Estimated by a model fitted to DFT

When La on Hf's site next to interstitial Li in HfZrO4 (space group Pc) (an ordered alloy) is calculated with ML-predicted HSE06 (remark: shallow levels aren't counted), the ε(0/2-) − E_v is 5.24 eV.